Neural-network predictions

When crystalline Hf₃ZrN₄/a-ZrO₂ is calculated with ML-r²SCAN (remark: a learned potential made the glass), the unrelaxed work of separation is 2.94 J/m^2. When Ti5Sn2P2 (Cmce) is calculated with ML-r²SCAN, the room-temperature resistivity is 75 uOhm cm. We ran ML-r²SCAN+rVV10 on amorphous HfO₂-Y₂O₃-SiO₂ (molar ratio 69.6:10.5:19.9) (remark: a learned potential made the glass) and found that its density is 7.45 g/cm^3. We ran ML-r²SCAN+rVV10 with HSE06 band edges on monolayer Bi2Se3 on Nb2CS2 (remark: this method failed a lab check) and found that its n-type Schottky barrier height is 0.17 eV. We ran ML-r²SCAN with hybrid band edges on a-Al₀.₉Sr₀.₁O₁.₄₅ on a Si substrate (remark: a learned potential made the glass; this method failed a lab check) and found that its conduction band offset (CBO, barrier for electrons) is 1.57 eV. When MnPS₃(001) covered by RbHgF₃(110) is calculated with ML-r²SCAN+rVV10 with HSE06 band edges, the VBO (RbHgF₃ − MnPS₃) is -0.41 eV. We ran ML-r²SCAN with HSE06 band edges on a Znᵢ center in O₃SiZn (R3̄, no. 148) (remark: further charges may be stable) and found that its ε(+/0) − Ev is 5.33 eV. When cubic GaN(110) covered by ZrSiSe(001) is calculated with ML-r²SCAN+rVV10 with HSE06 band edges (remark: this method failed a lab check), the n-type Schottky barrier height is 1.28 eV. When the (10-12) surface of Ti3SnIrRh (P-3m1) is calculated with ML-r²SCAN, the work function is 4.11 eV. When crystalline Zr3TiC4 on amorphous Al2O3 with 4.5 O/nm² between them is calculated with ML-r²SCAN (remark: a learned potential made the glass), the unrelaxed work of separation is 2.66 J/m^2. When a Va_Cu× center in Cu₂InSc₆ (Immm, no. 71) (Cu-rich) is calculated with ML-r²SCAN, the defect formation energy is 1.14 eV. When B and C on each other's sites in Al8BC5 (R-3m) (charge: 0) is calculated with ML-r²SCAN, the formation energy of a close antisite pair is -0.65 eV.